Q: What does ML-r2SCAN with HSE06 band edges give for interstitial As in Li3AlF6 (space group Pna21) (in the growth that favours it most) (remark: further charges may be stable)?
A: The formation energy with the Fermi level at midgap is 4.86 eV.

Task: estimate the ML-r2SCAN result for Mg3Au4In7 (space group C2/m, no. 12).
Answer: plasma frequency ω_p 5.60 eV